Task: estimate the ML-HSE06 hybrid DFT result for Pd6InO8 (Fm-3m).
Answer: predicted VBM–CBM gap 0.00 eV

Q: What does ML-HSE06 hybrid DFT give for BeSb$_{8}$Si$_{2}$Zn$_{3}$ (P2$_{1}$, no. 4)?
A: The predicted VBM–CBM gap is 0.92 eV.

Q: What does an ML model of an optimally tuned hybrid with spin-orbit coupling give for Br$_{6}$PdSe$_{2}$ (P$\bar{1}$, no. 2)?
A: The predicted VBM–CBM gap is 2.68 eV.

Task: estimate the ML-HSE06 hybrid DFT result for Zn2Te2O7 (P1).
Answer: predicted VBM–CBM gap 3.64 eV

Q: What does ML-HSE06 hybrid DFT give for CeLa$_{2}$S$_{6}$Tl$_{3}$ (C2/m, no. 12)?
A: The predicted VBM–CBM gap is 2.82 eV.

Task: estimate the ML-HSE06 hybrid DFT result for Cs$_{2}$SSe$_{2}$Sn (Cmc2$_{1}$, no. 36).
Answer: predicted VBM–CBM gap 2.74 eV

Q: What does ML-HSE06 hybrid DFT give for Ge$_{4}$LiTe$_{7}$ (P$\bar{3}$m1, no. 164)?
A: The predicted VBM–CBM gap is 0.00 eV.

Task: estimate the ML-HSE06 hybrid DFT result for Ag$_{4}$MgSb$_{2}$ (R$\bar{3}$m, no. 166).
Answer: predicted VBM–CBM gap 0.00 eV

Q: What does ML-HSE06 hybrid DFT give for AuBa$_{2}$In$_{3}$Ir$_{4}$Se$_{24}$Sr$_{6}$ (Pc, no. 7)?
A: The predicted VBM–CBM gap is 1.09 eV.

Task: estimate the ML-HSE06+D3 result for Al6Zn5Si5N16 (Cmcm).
Answer: predicted VBM–CBM gap 4.23 eV

Q: What does ML-DD-RSH-CAM with spin-orbit coupling give for BiInO$_{3}$ (R3c, no. 161)?
A: The predicted VBM–CBM gap is 4.62 eV.

Task: estimate the ML-HSE06 hybrid DFT result for Ca$_{8}$Ge$_{15}$HgO$_{40}$ (P1, no. 1).
Answer: predicted VBM–CBM gap 2.39 eV

Task: estimate the ML-HSE06 hybrid DFT result for BiZn2VO6 (Pnma).
Answer: predicted VBM–CBM gap 4.20 eV

Q: What does ML-HSE06 hybrid DFT give for CdCsTe$_{3}$Tm (Cmcm, no. 63) (remark: 4f levels left out)?
A: The predicted VBM–CBM gap is 2.22 eV.

Q: What does ML-HSE06 hybrid DFT give for Ba$_{3}$OP$_{3}$Ta (Pnma, no. 62)?
A: The predicted VBM–CBM gap is 1.84 eV.

Task: estimate the ML-HSE06+D3 result for AgCsS$_{4}$W (I$\bar{4}$, no. 82).
Answer: predicted VBM–CBM gap 2.48 eV